# Values estimated by a neural network (not first-principles results)

With ML-r2SCAN+D4, we obtain for AuPS<sub>3</sub> (302) (Pnma, #62) an ionization potential of 5.8 eV.
With ML-r2SCAN+rVV10, we obtain for MgCdP<sub>4</sub> (001) (F222, #22) an ionization potential of 4.7 eV.
Calculations on the (102) surface of Bi2SiO5 (C2/c) with ML-r2SCAN meta-GGA yield an ionization potential of 5.8 eV.
Calculations on Cs<sub>2</sub>InAlF<sub>6</sub> (110) (Fm-3m, #225) with ML-r2SCAN+rVV10 yield an ionization potential of 5.9 eV.
Calculations on Sr<sub>2</sub>Cl<sub>3</sub>F<sub>13</sub> (11-2) (P-1, #2) with ML-r2SCAN meta-GGA yield an ionization potential of 8.1 eV.
With ML-r2SCAN+rVV10, we obtain for the (100) surface of NaRbCa4Sb2S2 (P4/mmm) an ionization potential of 2.8 eV.
With ML-r2SCAN meta-GGA, we obtain for Rb<sub>2</sub>BeSiS<sub>4</sub> (100) (C2/c, #15) an ionization potential of 4.5 eV.
With ML-r2SCAN meta-GGA, we obtain for Ba<sub>3</sub>Nd<sub>2</sub>O<sub>6</sub> (001) (I4/mmm, #139) (remark: 4f levels left out) an ionization potential of 4.2 eV.
With ML-r2SCAN+rVV10, we obtain for ZrNbO<sub>4</sub> (20-1) (C2/m, #12) an ionization potential of 4.3 eV.
With ML-r2SCAN+rVV10, we obtain for K<sub>2</sub>AgHgAsS (11-28) (P-3m1, #164) an ionization potential of 3.7 eV.
Calculations on ZrH<sub>2</sub>Te (101) (C2, #5) with ML-r2SCAN+rVV10 yield an ionization potential of 5.0 eV.
Calculations on a (102) slab of BiNbO<sub>4</sub> (bismuth niobate) (Immm, #71) with ML-r2SCAN meta-GGA yield an ionization potential of 6.7 eV.
With ML-r2SCAN meta-GGA, we obtain for orthorhombic MnSb<sub>2</sub>S<sub>4</sub> (211) an ionization potential of 5.2 eV.
Calculations on K<sub>2</sub>CaCl<sub>4</sub> (001) (I4/mmm, #139) with ML-r2SCAN meta-GGA yield an ionization potential of 6.8 eV.
Calculations on In<sub>24</sub>V<sub>7</sub>SbO<sub>56</sub> (001) (Fmm2, #42) with ML-DFT (PBEsol) yield an ionization potential of 6.9 eV.
With ML-r2SCAN meta-GGA, we obtain for the (011) surface of KGd(CO3)F2 (Fddd) an ionization potential of 5.8 eV.
Calculations on Ca<sub>2</sub>(CN<sub>2</sub>)F<sub>2</sub> (01-11) (P-3m1, #164) with ML-r2SCAN meta-GGA yield an ionization potential of 5.2 eV.
With ML-r2SCAN+rVV10, we obtain for the (001) surface of LiHgTeI (Pmma) an ionization potential of 6.0 eV.
With ML-r2SCAN meta-GGA, we obtain for KNa<sub>2</sub>VS<sub>4</sub> (100) (I-42m, #121) an ionization potential of 6.1 eV.
Calculations on the (100) surface of PbHfO3 (Pm-3m) with ML-r2SCAN meta-GGA yield an ionization potential of 5.5 eV.
With ML-DFT (PBEsol), we obtain for Ba<sub>9</sub>Sc<sub>2</sub>Ga<sub>4</sub>S<sub>12</sub>O<sub>6</sub> (102) (P4/nmm, #129) an ionization potential of 4.1 eV.
With ML-r2SCAN meta-GGA, we obtain for TiSn<sub>2</sub>Se<sub>6</sub> (310) (Pnnm, #58) an ionization potential of 5.8 eV.
With ML-r2SCAN+rVV10, we obtain for CsLaSe<sub>2</sub> (11-20) (R-3m, #166) an ionization potential of 4.5 eV.
With ML-r2SCAN+rVV10, we obtain for the (001) surface of (Pr3P4H16)(PrCl4) (P21/m) (remark: 4f levels left out) an ionization potential of 4.9 eV.